Properties predicted by machine learning for possibly hypothetical materials

Within ML-r²SCANh, Cs5Rb19Te12PdPtS2 in P-62m is found to have a static dielectric constant of 8.0. Within ML-r²SCAN+rVV10, a stack of two TlTe monolayers (remark: this method failed a lab check) is found to have a work of adhesion of 0.361 J/m^2. Within ML-r²SCAN+rVV10, RbCdSbRhCl11 in P312 is found to have a predicted band gap E_g of 1.64 eV. ZnCd2Sb2O8 in P321 was studied in ML-r²SCAN+U, where its effective mass of holes equals 4.6 m₀. cesium lanthanum actinium sulfide (Cs3LaAc2S6) in C2/m was studied in ML-r2SCAN, where its effective mass of holes equals 1.93 m₀. Within ML-r2SCAN, a (211) slab of uranium magnesium germanide (UMgGe3) in Pm-3n is found to have a work function of 3.86 eV. Within ML-r²SCAN with HSE06's shift, melt-quenched amorphous 86.4HfO2-9.7La2O3-4Al2O3 (mol%) (remark: a learned potential made the glass; this method failed a lab check) is found to have a predicted band gap energy by the Tauc method of 5.55 eV. PtGeS in Pca21 (calculated at 300 K) was studied in ML-r2SCAN, where its isotopically pure lattice thermal conductivity equals 23.8 W/m·K. The (0001) surface of Cs4Ce10Te11 in P-3m1 was studied in ML-r²SCAN+rVV10, where its surface formation energy equals 0.27 J/m^2. Within ML-r2SCAN, erbium ruthenium phosphide (ErRu2P2) in I4/mmm is found to have an E_form of -1.15 eV atom⁻¹. Within ML-r2SCAN, Ho15Ge4P6Se3S2 in P63/mmc is found to have an electron-phonon resistivity at 300 K of 43.5 μΩ cm. the β-Al1.25In0.5Ga0.25O3/β-Ga0.75Al1.25O3 heterojunction, pseudomorphic on β-Al0.5Ga1.5O3(010) was studied in an ML model of a dielectric-dependent hybrid with spin–orbit coupling (remark: this method failed a lab check), where its CBO (β-Al1.25Ga0.75O3 − β-Al1.25In0.5Ga0.25O3) equals 0.99 eV. the cubic Ir(111)/cubic ScAl3(111) interface was studied in ML-r²SCAN+rVV10 (remark: this method failed a lab check), where its interfacial work of separation equals 5.15 J/m^2. amorphous Ir86Pt14 oxide was studied in ML-r²SCAN+rVV10 (remark: a learned potential made the glass), where its formation energy equals -1.10 eV atom⁻¹. manganese promethium chromium sulfide (Mn2PmCr3S8) in R-3m was studied in ML-r²SCAN and HSE06, where its clamped-ion dielectric permittivity ε(∞) equals 6.84. Within ML-r2SCAN, a neutral missing oxygen atom in sodium molybdenum oxide (NaMo2O4) in Pnnm (O-rich limit) is found to have an energy of formation of 4.76 eV. ZnAg2Cu intermetallic in P4/mmm was studied in ML-r2SCAN, where its E_form equals 0.02 eV atom⁻¹. Within ML-r2SCAN, CaMg8Hg3S12 in P1 (remark: without LO-TO splitting) is found to have a top zone-centre optical mode of 374 cm^-1. the Se2I2(010) surface in Aea2 was studied in ML-r²SCAN+rVV10, where its ionization potential (IP) equals 5.81 eV. melt-quenched amorphous Ge32Sn51Se17 was studied in ML-r²SCAN+rVV10 (remark: a learned potential made the glass), where its mass density (ρ) equals 5.69 g/cm3. the full-Heusler Li2TlBi(331) surface was studied in an ML model of the study of adsorption in HSE06+D4 (starting from r²SCAN's structures), where its ΔE_ads of H (HSE06-D4) equals 0.29 eV. Within ML-r2SCAN, the (20-1) surface of Mg2Ag3Si in Cmmm is found to have a work function of 4.12 eV. Within ML-r²SCAN+rVV10, strontium sodium arsenide (SrNaAs2) in Cmcm is found to have an unscreened plasma frequency of 3.64 eV. Within an ML model of the study of a defect (r²SCAN, against HSE06's band edges), boron at an interstitial site in Al4SiO8 in C2/m (remark: further charges may be stable) is found to have a defect formation energy for a midgap Fermi level, minimized over the allowed atomic chemical potentials of 3.57 eV.